Machine-learning estimates, not calculations

Within surrogate r2SCAN+rVV10, an α-Mg3Sb2 (10-11)/rhombohedral RbPrSe2 (10-11) junction is found to have a work of separation of 0.64 J/m².